These calculated values have been blurred a little, so none is exact

## HfO2 [Pca2_1], Mg_Hf–H_i pair
approximate HSE06 results
pair binding energy (> 0 is attractive) for Fermi energy at the conduction band edge: -0.47 eV

## 4H-SiC, Mg_Si–H_i pair
approximate HSE06 results
pair binding energy (> 0 is attractive) for (Mg_Si-H_i)^• formed from Mg_Si^× + H_i^•: 1.61 eV

## diamond cubic Si [Fd-3m], S on Si's site next to interstitial Cl
approximate HSE06 results
pair binding energy (> 0 is attractive) for (S_Si-Cl_i)^× formed from S_Si^× + Cl_i^×: 2.85 eV